Wherever a method is named below, the value is a machine-learned estimate of what it would give, not a calculation or measurement. Some random noise has been added.

We report the ML-estimated HSE06 pair binding energy (neutral charge states, negative if unbound) for a single Ni atom replacing Si as a nearest neighbour of Pt occupying one Si site in Si as 0.1 eV.
At the ML-estimated HSE06 level, the pair binding energy (energy of the isolated neutral defects minus that of the neutral pair) for the Cr_i defect and a vacancy left by a missing Ga atom on neighbouring sites in GaAs is 4.3 eV.
Going by ML-estimated HSE06, the binding energy (cost of moving the two defects far apart, all species neutral) for a pair of adjacent defects in θ-Al2O3 comprising an extra Li atom between lattice sites and the Li interstitial should be 0.8 eV.
Property: pair stabilization energy (energy saved by combining two neutral defects into a neutral complex); system: the N_O substitutional defect with the S interstitial as its nearest neighbour in rutile GeO2; ML-estimated HSE06 value: 2.4 eV.
Next is the Pt3Sn(111)/S-ended 211 MAX-type Ti2SC(0001) stack with N impurities at 4.3e14 cm⁻² between the layers (remark: not checked against measurements), where ML-estimated r2SCAN puts the relaxed separation work (lower of the values for leaving the impurity on the film or on the substrate) at 0.31 J/m².
Here the relaxed separation energy per unit area for the TiN(001)/rock salt-type TaN(001) boundary decorated with Cl impurities at 9.1e14 cm⁻² (remark: not checked against measurements) is given by ML-estimated r2SCAN as 0.84 J/m2.
System: Sb on the Si sublattice sitting between the amorphous Ta0.8Zr0.2O2.4 film and the SiGe3(001) surface (remark: an idealized interface; a learned potential made the glass); functional: ML-estimated r2SCAN; segregation energy per atom (most stable interface position minus a position inside the semiconductor): -0.4 eV.
The segregation energy (minimum dopant energy over interface sites minus its energy within the semiconductor) obtained with ML-estimated r2SCAN for a single Sb atom replacing Si at the interface that SiGe(110) forms with VGe2 (CrSi2 type) (remark: an idealized interface) is -1.36 eV.
Here the binding energy (drop in energy from two distant neutral defects to one neutral pair) for the Ta interstitial as a nearest neighbour of the N-on-Se substitution in WSe2 (P63/mmc) is given by ML-estimated HSE06 as about 3.2 eV.
ML-estimated HSE06 predicts the pair stabilization energy (energy saved by combining two neutral defects into a neutral complex) for the Li_i defect paired with Sc at a site normally held by Ge at nearest-neighbour distance in SiGe to be 1.0 eV.
In the ML-estimated HSE06 description of the H-on-Si substitution directly beside the Cu interstitial in SiGe, the neutral-pair binding energy is about 2.9 eV.
The ML-estimated r2SCAN functional places the best-site segregation energy (interface minus semiconductor interior) for the Zr3Au (relaxed from COD 1510331)/Si(110) interface with an interstitial vanadium atom (remark: an idealized interface) at -2.4 eV.
If you need the relaxed separation work (lower of the values for leaving the impurity on the film or on the substrate) for the Co(0001)/Ta-ended tungsten carbide-type TaN(10-11) stack with 11.4 S atoms per square nanometre between the layers (remark: not checked against measurements), ML-estimated r2SCAN gives about 2.3 J/m2.
The table lists the ML-estimated r2SCAN work of separation after relaxation for Ca(111) on B-ended CuAl2-type W2B(001) with a sheet density of 8.1e14 B atoms per cm² where the two meet (remark: not checked against measurements) as about 2.6 J/m2.
The table lists the ML-estimated r2SCAN+rVV10 film-substrate work of separation (including relaxation, with the impurity remaining on the surface where it is more stable) for the Ni(001)/HfO2(101) (tetragonal zirconia structure) boundary decorated with a sheet density of 4.5e14 Cl atoms per cm² (remark: this method failed a lab check: a work of adhesion's change between two substrates) as 0.4 J/m2.
The ML-estimated HSE06 prediction for the neutral-pair binding energy (positive when the pair is more stable than its separate neutral parts) of one Ga atom in place of a host Si atom in the first coordination shell of the Au_i defect in silicon is 0.8 eV.
